{"compound": "CrVMgF", "space_group": "P4/mmm", "method": "ML-r2SCAN meta-GGA", "remark": "probably metallic, and in good metals electrons carry most of the heat", "κph,min [W m⁻¹ K⁻¹]": 1.31}
{"compound": "BaTiP₂O₈", "space_group": "P-3", "method": "ML-r2SCAN+U", "κph,min [W m⁻¹ K⁻¹]": 1.18}
{"compound": "Th₂CaN", "space_group": "R3m", "method": "ML-r2SCAN meta-GGA", "remark": "probably metallic, and in good metals electrons carry most of the heat", "κph,min [W m⁻¹ K⁻¹]": 0.421}
{"compound": "Ni₅B₃", "space_group": "Cmmm", "method": "ML-r2SCAN meta-GGA", "remark": "probably metallic, and in good metals electrons carry most of the heat", "κph,min [W m⁻¹ K⁻¹]": 1.88}
{"compound": "Sn₂Rh₄Y", "space_group": "Pnma", "method": "ML-r2SCAN meta-GGA", "remark": "probably metallic, and in good metals electrons carry most of the heat", "κph,min [W m⁻¹ K⁻¹]": 0.765}
{"compound": "Al₄Ni₄La₃", "space_group": "I-43m", "method": "ML-r2SCAN meta-GGA", "remark": "probably metallic, and in good metals electrons carry most of the heat", "κph,min [W m⁻¹ K⁻¹]": 0.770}
{"compound": "MoLi₂O₄", "space_group": "C2/c", "method": "ML-r2SCAN meta-GGA", "κph,min [W m⁻¹ K⁻¹]": 1.27}
{"compound": "IrFe₂MnO₆", "space_group": "Pna2₁", "method": "ML-r2SCAN+U", "κph,min [W m⁻¹ K⁻¹]": 1.41}
{"compound": "Fe₂₀W₃C₆", "space_group": "R-3m", "method": "ML-r2SCAN meta-GGA", "remark": "probably metallic, and in good metals electrons carry most of the heat", "κph,min [W m⁻¹ K⁻¹]": 1.44}
{"compound": "La₄PTe₃", "space_group": "Cmmm", "method": "ML-r2SCAN+rVV10", "remark": "probably metallic, and in good metals electrons carry most of the heat", "κph,min [W m⁻¹ K⁻¹]": 0.481}
{"compound": "Y9Zr15Al6Ga2Si16", "space_group": "P3m1", "method": "ML-r2SCAN meta-GGA", "remark": "probably metallic, and in good metals electrons carry most of the heat", "κph,min [W m⁻¹ K⁻¹]": 1.04}
{"compound": "AuPtLa₂", "space_group": "P2₁/m", "method": "ML-r2SCAN meta-GGA", "remark": "probably metallic, and in good metals electrons carry most of the heat", "κph,min [W m⁻¹ K⁻¹]": 0.353}
{"compound": "Sr₂ZrAlGe₂Au", "space_group": "P-6m2", "method": "ML-r2SCAN meta-GGA", "remark": "probably metallic, and in good metals electrons carry most of the heat", "κph,min [W m⁻¹ K⁻¹]": 0.600}
{"compound": "Ba2CoPdZn6", "space_group": "R-3m", "method": "ML-r2SCAN meta-GGA", "remark": "probably metallic, and in good metals electrons carry most of the heat", "κph,min [W m⁻¹ K⁻¹]": 0.533}
{"compound": "Sn₃GaSr₂", "space_group": "Cm", "method": "ML-r2SCAN meta-GGA", "remark": "probably metallic, and in good metals electrons carry most of the heat", "κph,min [W m⁻¹ K⁻¹]": 0.408}
{"compound": "Mo₂UGe₂", "space_group": "C2/m", "method": "ML-r2SCAN meta-GGA", "remark": "probably metallic, and in good metals electrons carry most of the heat", "κph,min [W m⁻¹ K⁻¹]": 0.813}
{"compound": "AlTi₃", "space_group": "Cmmm", "method": "ML-r2SCAN meta-GGA", "remark": "probably metallic, and in good metals electrons carry most of the heat", "κph,min [W m⁻¹ K⁻¹]": 1.24}
{"compound": "Au₂CuNi", "space_group": "P4/mmm", "method": "ML-r2SCAN meta-GGA", "remark": "probably metallic, and in good metals electrons carry most of the heat", "κph,min [W m⁻¹ K⁻¹]": 0.679}
{"compound": "PdHf₆Sb₂", "space_group": "P-62m", "method": "ML-r2SCAN meta-GGA", "remark": "probably metallic, and in good metals electrons carry most of the heat", "κph,min [W m⁻¹ K⁻¹]": 0.658}
{"compound": "CrTi₅", "space_group": "Cmmm", "method": "ML-r2SCAN meta-GGA", "remark": "probably metallic, and in good metals electrons carry most of the heat", "κph,min [W m⁻¹ K⁻¹]": 0.97}
{"compound": "InCu₂Sc", "space_group": "Fm-3m", "method": "ML-r2SCAN meta-GGA", "remark": "probably metallic, and in good metals electrons carry most of the heat", "κph,min [W m⁻¹ K⁻¹]": 0.89}
{"compound": "CuCo₃Y₄", "space_group": "Pmm2", "method": "ML-r2SCAN meta-GGA", "remark": "probably metallic, and in good metals electrons carry most of the heat", "κph,min [W m⁻¹ K⁻¹]": 0.599}
{"compound": "NiMnF₄", "space_group": "P-1", "method": "ML-r2SCAN+U", "κph,min [W m⁻¹ K⁻¹]": 1.24}
{"compound": "AgNa₂Sb", "space_group": "Cmcm", "method": "ML-r2SCAN+rVV10", "κph,min [W m⁻¹ K⁻¹]": 0.457}
{"compound": "YAg2Sn", "space_group": "Immm", "method": "ML-r2SCAN meta-GGA", "remark": "probably metallic, and in good metals electrons carry most of the heat", "κph,min [W m⁻¹ K⁻¹]": 0.558}
{"compound": "Fr3PaSnS6", "space_group": "Pa-3", "method": "ML-r2SCAN+rVV10", "κph,min [W m⁻¹ K⁻¹]": 0.370}
{"compound": "AlZn₂NiLa", "space_group": "F-43m", "method": "ML-r2SCAN meta-GGA", "remark": "probably metallic, and in good metals electrons carry most of the heat", "κph,min [W m⁻¹ K⁻¹]": 0.696}
{"compound": "Co₂Hf", "space_group": "P6₃/mmc", "method": "ML-r2SCAN meta-GGA", "remark": "probably metallic, and in good metals electrons carry most of the heat", "κph,min [W m⁻¹ K⁻¹]": 0.90}
{"compound": "TiRh₂Sc", "space_group": "Fm-3m", "method": "ML-r2SCAN meta-GGA", "remark": "probably metallic, and in good metals electrons carry most of the heat", "κph,min [W m⁻¹ K⁻¹]": 0.792}
{"compound": "La₅Si₂P₂", "space_group": "Cmce", "method": "ML-r2SCAN+rVV10", "remark": "probably metallic, and in good metals electrons carry most of the heat", "κph,min [W m⁻¹ K⁻¹]": 0.552}
{"compound": "VZr₅Si₄", "space_group": "P4/m", "method": "ML-r2SCAN meta-GGA", "remark": "probably metallic, and in good metals electrons carry most of the heat", "κph,min [W m⁻¹ K⁻¹]": 1.25}
{"compound": "Tm2ZnCr4NiS11", "space_group": "P1", "method": "ML-r2SCAN meta-GGA", "κph,min [W m⁻¹ K⁻¹]": 0.89}